Estimates for ideal, clean interfaces

P-3m1 TiTe2(0001) on R-3 CaPtF6(01-12) by surrogate r²SCAN+rVV10 (remark: this method failed a lab check: work of separation) → work of separation 0.2 J/m²
germanium dioxide (01-11) (P3_121) covered by Ti2AlN (0001) (P6_3/mmc) by surrogate r²SCAN+rVV10 (remark: this method failed a lab check: work of separation) → work of separation 4.9 J/m²
Bi2OS2 (001) (P4/nmm) covered by copper diselenide (101) (Pnnm) by surrogate r²SCAN+rVV10 (remark: this method failed a lab check: work of separation) → work of separation 0.3 J/m²
platinum (111) (Fm-3m) covered by SrAg5 (11-21) (P6/mmm) by surrogate r²SCAN+rVV10 → work of separation 3 J/m²
copper germanium telluride (101) (Imm2) covered by TiTc (111) (Pm-3m) by surrogate r²SCAN+rVV10 → work of separation 3.7 J/m²
barium metasilicate (001) (P2_12_12_1) covered by platinum manganese (101) (P4/mmm) by surrogate r²SCAN+rVV10 (remark: this method failed a lab check: work of separation) → work of separation 0.9 J/m²
I4/mmm SrGa4(112) on C2/m TiO(20-1) by surrogate r²SCAN+rVV10 → work of separation 1.5 J/m²
aluminum phosphate (0001) (P3_121) covered by calcium cyanamide (11-20) (R-3m) by surrogate r²SCAN+rVV10 → work of separation 1.5 J/m²
CoSn (0001) (P6/mmm) covered by palladium diantimonide (111) (Pa-3) by surrogate r²SCAN+rVV10 → work of separation 2.8 J/m²
LaZn5 (11-21) (P6/mmm) covered by indium bismuthide (001) (P4/nmm) by surrogate r²SCAN+rVV10 → work of separation 1.2 J/m²
Pm-3m NbRh3(111) on Im-3m Nb(110) by surrogate r²SCAN+rVV10 → work of separation 5 J/m²
indium antimonide (100) (F-43m) covered by tungsten diphosphide (010) (Cmc2_1) by surrogate r²SCAN+rVV10 (remark: this method failed a lab check: work of separation) → work of separation 0.9 J/m²